Estimates for ideal, clean interfaces

Within ML-r2SCAN+rVV10, cubic scandium dodecaboride (100) grown on rutile iridium oxide (100) is found to have a W_sep of 3.79 J/m².
Within ML-r2SCAN+rVV10, cubic zirconium nitride (100) grown on cubic SrHg (100) is found to have a W_sep of 1.39 J/m².
Within ML-r2SCAN+rVV10, NaTl-type LiGa (110) grown on rhombohedral HgIn (10-14) is found to have a W_sep of 1.31 J/m².
Within ML-r2SCAN+rVV10, tetragonal AlInP2 (112) [zincblende (110)] grown on orthorhombic barium hydride (100) is found to have a W_sep of 1.24 J/m².